Estimates for ideal, clean interfaces

With ML-estimated r2SCAN+rVV10, we obtain for Immm Nb3B4(001) on P42/mnm SnO2(100) (remark: this method failed a lab check: work of separation) a work of separation of 3.7 J/m². With ML-estimated r2SCAN+rVV10, we obtain for cubic actinium dihydride (110) on monoclinic Ni3Sn4(001) a work of separation of 1.6 J/m². Calculations on trigonal Ni2In3(0001) on trigonal magnesium chloride (0001) with ML-estimated r2SCAN+rVV10 (remark: this method failed a lab check: work of separation) yield a work of separation of 0.2 J/m². With ML-estimated r2SCAN+rVV10, we obtain for P-3m1 SiTe2(0001) on P63/mmc Dy(0001) a work of separation of 2.4 J/m². Calculations on orthorhombic dicalcium silicate (100) on cubic potassium magnesium hydride (110) with ML-estimated r2SCAN+rVV10 yield a work of separation of 0.8 J/m². With ML-estimated r2SCAN+rVV10, we obtain for Fm-3m Rh(110) on Cmc21 WP2(010) a work of separation of 3.7 J/m². Calculations on cubic gallium antimonide (100) on tetragonal silver zinc tin sulfide (001) with ML-estimated r2SCAN+rVV10 yield a work of separation of 0.7 J/m². With ML-estimated r2SCAN+rVV10, we obtain for P6/mmm MgB2(10-11) on P63/mmc PtSn(10-11) a work of separation of 2.4 J/m². Calculations on cubic Nb3Au(111) on cubic zirconia(111) with ML-estimated r2SCAN+rVV10 (remark: this method failed a lab check: work of separation) yield a work of separation of 2 J/m². With ML-estimated r2SCAN+rVV10, we obtain for P6/mmm NbAu2(11-20) on Fm-3m La(100) a work of separation of 3.1 J/m². With ML-estimated r2SCAN+rVV10, we obtain for P63mc GaN(10-10) on R-3 MgPdF6(01-12) a work of separation of 1.2 J/m². Calculations on cubic yttrium hexaboride (111) on cubic Pd3Sn(111) with ML-estimated r2SCAN+rVV10 yield a work of separation of 2.8 J/m². Calculations on tetragonal indium(110) on cubic V3Sn(100) with ML-estimated r2SCAN+rVV10 yield a work of separation of 2.1 J/m². Calculations on cubic YZn(100) on orthorhombic strontium hafnate (101) with ML-estimated r2SCAN+rVV10 (remark: this method failed a lab check: work of separation) yield a work of separation of 1.6 J/m². Calculations on cubic tantalum carbide (100) on hexagonal magnesium(10-10) with ML-estimated r2SCAN+rVV10 yield a work of separation of 1.5 J/m². With ML-estimated r2SCAN+rVV10, we obtain for hexagonal Sc5Ge3(0001) on triclinic CaGe2O5(010) (remark: this method failed a lab check: work of separation) a work of separation of 1.6 J/m². With ML-estimated r2SCAN+rVV10, we obtain for tetragonal iron platinum (101) on orthorhombic platinum digermanide (110) a work of separation of 2.4 J/m². With ML-estimated r2SCAN+rVV10, we obtain for trigonal platinum diselenide (0001) on hexagonal zirconium diboride (0001) a work of separation of 2.6 J/m². Calculations on tetragonal diplatinum silicide (112) on cubic ruthenium monosilicide (110) with ML-estimated r2SCAN+rVV10 (remark: this method failed a lab check: work of separation) yield a work of separation of 3.2 J/m². With ML-estimated r2SCAN+rVV10, we obtain for cubic copper tantalum selenide (110) on cubic zinc chromite (110) a work of separation of 1.3 J/m². Calculations on C2/c ZrMo2O8(001) on P3121 Se(10-10) with ML-estimated r2SCAN+rVV10 yield a work of separation of 0.2 J/m². Calculations on cubic Ta3Al2C(100) on monoclinic Nb2Se(001) with ML-estimated r2SCAN+rVV10 yield a work of separation of 2.4 J/m². Calculations on Pnma NiSi(001) on Fd-3m Ge(111) with ML-estimated r2SCAN+rVV10 (remark: this method failed a lab check: work of separation) yield a work of separation of 2 J/m². With ML-estimated r2SCAN+rVV10, we obtain for cubic nickel(111) on rhombohedral RbHoS2(10-11) (remark: this method failed a lab check: work of separation) a work of separation of 1.1 J/m².